Properties predicted by machine learning for possibly hypothetical materials.

formula & symmetry & method & result \\
\hline
VZn11Pd2Pt5 & C2221 & ML-DFT (r2SCAN) & modulus of elasticity in shear 55 GPa \\
CaAgVF6 & P-3m1 & ML-r2SCAN+U & effective mass (holes) 13.9 m₀ \\